Approximate values: calculated results with some random noise added.

When Zn on the Sn site in tetragonal rutile tin dioxide is treated with approximate HSE06, the transition level ε(1-/2-) measured down from the CBM is about 1.6 eV.
Our approximate HSE06 estimate of the transition level ε(3+/2+) measured down from the CBM for the H–Ti complex (Hᵢ–Ti_Mg) in magnesium oxide (MgO) is 3.90 eV.
Checked the approximate HSE06 transition level ε(1+/1-) measured down from the CBM for F on O's site next to Hf on Ge's site in alpha-quartz GeO2 (P3121) (remark: F_O–Hf_Ge(-1) has rearranged away from the named sites) and got about 1.26 eV.
The approximate HSE06 value of the transition level ε(0/2-) measured down from the CBM for the Ge–Ca complex (Ge_Y–Ca_Y) in cubic yttrium oxide (Ia3̄, no. 206) is 1.47 eV.
In this work, the transition level ε(1+/0) measured down from the CBM for the Ge–Fe complex (Ge_Ga–Fe_Ga) in beta-gallium oxide at the approximate HSE06 level is about 0.58 eV.
Estimated transition level ε(0/1-) measured down from the CBM for Ca on Ga's site next to Mg on Ga's site in wurtzite GaN (P63mc) (approximate HSE06): 3.0 eV.
In this work, the transition level ε(4+/2+) measured down from the CBM for N on O's site in ZrSiO4 (I41/amd) (remark: the host may rearrange around N_O(+4)) at the approximate HSE06 level is 5.31 eV.
In this work, the transition level ε(2+/1+) measured down from the CBM for Cl on O's site next to Li on Ga's site in beta-Ga2O3 (C2/m) (remark: the host may rearrange around Cl_O–Li_Ga(+2)) at the approximate HSE06 level is about 3.50 eV.
